Estimates, from a fitted model

For each compound: ML-estimated bulk modulus [GPa]; ML-estimated formation enthalpy [eV/atom]
phosphorus monoxide (PO) | 13 -1.60
O₇B₃ | 16 -1.76
Ir₃Sb₄.₉₂Te₂.₀₈ | 120 -0.45
Ca2Fe12P7 | 150 -0.58
Te₂Pb (C2/m) | 38 -0.24
Hf₂CN | 270 -1.60
Sr₁.₉Ca₀.₁NiWO₆ | 150 -2.63
Cs₄BaNaTi₂Cl₁₅ | 15 -2.18
HfWPTi | 190 -0.79
CoGa₂ intermetallic | 130 -0.26
SiMoS₄ | 41 -0.80
Ti0.15Nb0.85C0.87 | 270 -0.74
erbium bismuth phosphide (Er₄Bi₆P₇) | 59 -0.67
Au₀.₆₄Gd₀.₃₆Ag₂ intermetallic | 100 -0.24
Hf2Pt | 170 -0.89
Fe₂.₇₄₉₅Ru₀.₁₇₅₅Ca₀.₀₈₁Mg₀.₀₆₉Ga₁.₉Si₃O₁₂ | 170 -2.45